Estimates, from a fitted model

# ML-estimated electronic permittivity; ML-estimated Debye temperature θ_D [kelvin]
HF₀.₁₆Cl₀.₈₄ = 2.3 180
Ge₂Sb₂S₄Se = 11 230
CeGaSe₄Sr = 5.5 220
ErH₃ = 6.9 420
Ge(Fe₃O₅)₄ = 6.0 570
Bi₅I₆Br₉ = 6.2 110
SrHfSe₃ [Pnma] = 8 230
Hf₀.₇Y₀.₃O₁.₉ [Fm3̄m] = 4.4 460
CePd4P12 = 17 400
CsK₂H₂F₅ = 1.9 250
FeAg₂GeS₄ [Pmn2₁] = 6.7 240
Bi(LaO₂)₃ = 4.6 310
Cu₂ZnSnS₀.₂₈Se₃.₇₂ = 9 250
CuWS4 = 8 220
FeSe₀.₉₂O₀.₀₈ = 10 210
BaZrTe₃ = 11 180
AgErS₂ = 6.3 220
CsZnF3 [Pm-3m] = 2.4 330
Li₃TaAgF₉ = 2.2 310
KHoTe2 = 6.0 190
Cr₇YO₁₂ = 5.6 670
LiLaHBr₃ = 3.8 200
ZnCa2As2 = 9 330
Li₃Sr₃Cd₆Sb₇ = 13 210